orthorhombic YCeO3 (space group No. 62) by ML-r2SCAN+U → estimated least direct gap slope with log volume 1.63 eV
hexagonal Ca2HfO4 (space group No. 189) by ML-r²SCAN → estimated least direct gap slope with log volume -0.07 eV
monoclinic Fr7AgSe4O16 (space group No. 12) by ML-r²SCAN → estimated least direct gap slope with log volume -1.43 eV
CsHf4F11 (space group Pmma) by ML-r²SCAN → estimated least direct gap slope with log volume -0.48 eV
monoclinic Ca3CoFeO6 (space group No. 15) by ML-r2SCAN+U → estimated least direct gap slope with log volume 0.90 eV
monoclinic FeLu2S4O16 (space group No. 14) by ML-r2SCAN+U → estimated least direct gap slope with log volume 0.33 eV
monoclinic ordered Ba0.5Sr0.5GeSe2 (space group No. 10) by ML-r2SCAN+rVV10 → estimated least direct gap slope with log volume 0.39 eV
orthorhombic LiZnAs3O9 (space group No. 19) by ML-r²SCAN → estimated least direct gap slope with log volume -3.31 eV
La24HfTi11O60 (space group Pm) by ML-r²SCAN → estimated least direct gap slope with log volume -0.42 eV
triclinic ordered Ba0.5Sr1.5Si5O3N6 (space group No. 1) by ML-r²SCAN → estimated least direct gap slope with log volume -5.13 eV
monoclinic CdIn2Se2S2 (space group No. 5) by ML-r2SCAN+rVV10 → estimated least direct gap slope with log volume -0.70 eV
orthorhombic SrCuScS2Se (space group No. 63) by ML-r2SCAN+rVV10 → estimated least direct gap slope with log volume -0.33 eV
orthorhombic TiH5C2N7O2 (space group No. 63) by ML-r2SCAN+rVV10 → estimated least direct gap slope with log volume 1.51 eV
apatite-type Pb5(AsO4)3Cl by ML-r²SCAN → estimated least direct gap slope with log volume 1.09 eV
C8H8Fe2N4O5S (space group P-1) by ML-r2SCAN+rVV10 → estimated least direct gap slope with log volume 0.22 eV
monoclinic SnNb(PO4)2 (space group No. 12) by ML-r²SCAN → estimated least direct gap slope with log volume 0.70 eV
monoclinic GaIn2Te3 (space group No. 12) by ML-r2SCAN+rVV10 → estimated least direct gap slope with log volume 1.31 eV
tetragonal SrBe(OH)4 (space group No. 142) by ML-r²SCAN → estimated least direct gap slope with log volume -4.19 eV
tetragonal SrCaSc2O5 (space group No. 123) by ML-r²SCAN → estimated least direct gap slope with log volume -0.57 eV
Ba5Fe3O12F (space group P63) by ML-r2SCAN+U → estimated least direct gap slope with log volume 0.00 eV
orthorhombic Sr2ZnSnSe5 (space group No. 36) by ML-r²SCAN → estimated least direct gap slope with log volume 0.35 eV
Sr8RuGe2F14 (space group C2) by ML-r²SCAN → estimated least direct gap slope with log volume -0.84 eV
rhombohedral NaNO3 (space group No. 167) by ML-r²SCAN → estimated least direct gap slope with log volume -0.42 eV